{"compound": "Y3In5O12", "space_group": "No. 230", "method": "ML-r2SCAN", "E_CB2 − E_CB1 [eV]": 1.63}
{"compound": "ordered Ba0.25Ca0.75Se", "space_group": "No. 194", "method": "ML-r²SCAN+rVV10", "E_CB2 − E_CB1 [eV]": 0.06}
{"compound": "Rb2PoBr6", "space_group": "No. 225", "method": "ML-r²SCAN+rVV10", "E_CB2 − E_CB1 [eV]": 1.07}
{"compound": "Li2TbScTe4", "space_group": "No. 10", "method": "ML-r²SCAN+rVV10", "E_CB2 − E_CB1 [eV]": 0.16}
{"compound": "VBr5", "space_group": "No. 2", "method": "ML-r²SCAN+rVV10", "E_CB2 − E_CB1 [eV]": 0.04}
{"compound": "KCaAlF6", "space_group": "No. 74", "method": "ML-r2SCAN", "E_CB2 − E_CB1 [eV]": 2.05}
{"compound": "Ca3Zn3BiAsO6", "space_group": "No. 2", "method": "ML-r2SCAN", "E_CB2 − E_CB1 [eV]": 0.65}
{"compound": "Ba3SrH4O6", "space_group": "No. 12", "method": "ML-r2SCAN", "E_CB2 − E_CB1 [eV]": 0.47}
{"compound": "Nd6Y2SiO14", "space_group": "No. 71", "method": "ML-r2SCAN", "E_CB2 − E_CB1 [eV]": 0.42}
{"compound": "Re2NS2Cl11", "space_group": "No. 15", "method": "ML-r²SCAN+rVV10", "E_CB2 − E_CB1 [eV]": 0.00}
{"compound": "SrBi2O4", "space_group": "No. 14", "method": "ML-r2SCAN", "E_CB2 − E_CB1 [eV]": 0.04}
{"compound": "C15H15BrO6", "space_group": "P21", "method": "ML-r²SCAN+rVV10", "E_CB2 − E_CB1 [eV]": 0.01}
{"compound": "Cs2MgCdAs2", "space_group": "P-4m2", "method": "ML-r²SCAN+rVV10", "E_CB2 − E_CB1 [eV]": 0.43}
{"compound": "Ag2BiInS4", "space_group": "P-1", "method": "ML-r2SCAN", "E_CB2 − E_CB1 [eV]": 0.29}
{"compound": "SrMg3TiN4", "space_group": "Cm", "method": "ML-r2SCAN", "E_CB2 − E_CB1 [eV]": 0.35}
{"compound": "Na5SrNbP4", "space_group": "Cc", "method": "ML-r2SCAN", "E_CB2 − E_CB1 [eV]": 0.09}
{"compound": "KBaAgH4", "space_group": "P3m1", "method": "ML-r2SCAN", "E_CB2 − E_CB1 [eV]": 0.65}
{"compound": "Rb2CsLuBr6", "space_group": "No. 2", "method": "ML-r²SCAN+rVV10", "E_CB2 − E_CB1 [eV]": 0.34}
{"compound": "Sr5I2F8", "space_group": "R3m", "method": "ML-r²SCAN+rVV10", "E_CB2 − E_CB1 [eV]": 0.44}
{"compound": "Ra6PoO8", "space_group": "Fm-3m", "method": "ML-r2SCAN", "E_CB2 − E_CB1 [eV]": 0.34}
{"compound": "C12H8FeN4Al2", "space_group": "No. 15", "method": "ML-r²SCAN+rVV10", "E_CB2 − E_CB1 [eV]": 0.00}
{"compound": "K2TeBr4", "space_group": "No. 139", "method": "ML-r²SCAN+rVV10", "E_CB2 − E_CB1 [eV]": 0.78}
{"compound": "K4Zn2SnSi", "space_group": "No. 38", "method": "ML-r2SCAN", "E_CB2 − E_CB1 [eV]": 0.29}
{"compound": "LiRbHfF6", "space_group": "P312", "method": "ML-r2SCAN", "E_CB2 − E_CB1 [eV]": 1.31}